Approximate values from a learned model (not simulated directly):

## ThICl3 in C2/m, no. 12
ML-r²SCAN+rVV10 results
hole effective mass mh*: 2.0 m_0

## La6Zn5In in Cmmm
ML-r2SCAN results
bulk modulus B: 49 GPa

## trigonal SiO2(10-10)/Bi2O2Te(101), lattice match 3
ML-r²SCAN+rVV10 results
remark: this method failed a lab check
interfacial work of separation: 1.7 J m-2

## TaMoN on SiGe(110)
ML-r²SCAN with HSE06 band edges results
remark: this method failed a lab check
barrier height ΦBn: 0.7 eV

## ScCu contact on Cd2SeTe(001)
ML-r2SCAN results
interfacial energy: -1.0 J m-2

## In0.5Ga0.5As0.5P0.5/Ga0.8125Al0.1875As, pseudomorphic on Zn0.1875Mg0.8125S(001)
ML-HSE06 + SOC results
remark: this method failed a lab check
CBO (Al0.1875Ga0.8125As − In0.5Ga0.5As0.5P0.5): 0.3 eV

## Na2Bi(SnO3)(PO4) in P2_1/m, no. 11
ML-r2SCAN results
hole effective mass mh*: 3.0 m_0

## Ca-Ag-Pt compound Ca5Ag10Pt3 in C2, no. 5
ML-r2SCAN results
predicted band gap Eg: 0.0 eV

## Be3B8O6N6 in Pmm2
ML-r2SCAN results
remark: without LO-TO splitting
top zone-centre optical mode: 1421 cm-1

## Sr-Pb compound SrPb in Cmcm, no. 63
ML-r2SCAN results
bulk modulus B: 31 GPa

## Pm-3m TbMg(110) on P63/mmc C(0001)
ML-r²SCAN+rVV10 results
remark: this method failed a lab check
interfacial work of separation: 0.9 J m-2

## amorphous Zr40La29Si23Ti8 oxide
ML-r²SCAN with HSE06's shift results
remark: a learned potential made the glass; this method failed a lab check
predicted Tauc gap: 4.8 eV

## CuFeRhO4 in Imma
ML-HSE06 results
optical permittivity ε_opt: 7.3

## ordered Mg0.8Zn0.2O in I4/m, no. 87, magnesium diffusion via vacancies, ion charge: 3, path: the easiest
ML-HSE06 on a learned potential's paths results
migration barrier Em: 1.8 eV

## La2FeSb4 in P-4m2, (110) surface
ML-r²SCAN+rVV10 results
workfunction: 4.1 eV

## WN contact on AlAs(110)
ML-r²SCAN with HSE06 band edges results
remark: this method failed a lab check
barrier height ΦBn: 0.7 eV